The numbers that follow are not calculations or measurements: all are machine-learned estimates of what the specified method would give. Some random noise has been added.

ML-DFT (r2SCAN) puts the dopant segregation energy (positive if the dopant prefers the semiconductor interior to every interface site) for the Ge_Si substitutional defect at the interface of Sr5Ge3 on Si(110) (remark: an idealized interface) at -0.7 eV.
Estimated dopant segregation energy (best interface site relative to the semiconductor interior, negative if the interface is preferred) for an interface between MoN and Si(100) containing an interstitial N atom (remark: an idealized interface) (ML-DFT (r2SCAN)): about -1.20 eV.
When the Mn_i defect where NiSi2 meets SiGe(100) (remark: an idealized interface) is treated with ML-DFT (r2SCAN), the segregation energy per atom (most stable interface position minus a position inside the semiconductor) is -3.80 eV.
Checked the ML-DFT (r2SCAN) interface segregation energy (referenced to the dopant inside the semiconductor, negative if the best interface site attracts it) for Bi substituting for Ge where Nb5Si3 meets Ge(111) (remark: an idealized interface) and got about -1.47 eV.
Property: segregation energy per dopant atom; system: substitutional C on the Si site located at the Si(100)/TaAl3 boundary (remark: an idealized interface); ML-DFT (r2SCAN) value: about -0.1 eV.
The ML-DFT (r2SCAN) number for the segregation energy (best interface site versus semiconductor bulk, negative values favour pile-up) of a single C interstitial at the interface between Zn and Si(110) (remark: an idealized interface) is about -1.5 eV.
At the ML-DFT (r2SCAN) level, the interface segregation energy for a single S atom replacing Ge at the junction of V and Ge(110) (remark: an idealized interface) is about -3.2 eV.
Note that the ML-DFT (r2SCAN) segregation energy per dopant atom for an extra Pt atom between lattice sites at the junction of Hf4CuSi4 (relaxed from COD 7213544) and Si(110) (remark: an idealized interface) is -2.9 eV.
For a system consisting of LaPd3 on Si(100) with one Bi atom in place of a host Si atom at the interface (remark: an idealized interface), the ML-DFT (r2SCAN) segregation energy per dopant atom is about -1.1 eV.
System: the H_i defect at an interface site in the Sb (arsenic type)/Ge(110) stack (remark: an idealized interface); functional: ML-DFT (r2SCAN); segregation energy: -0.51 eV.
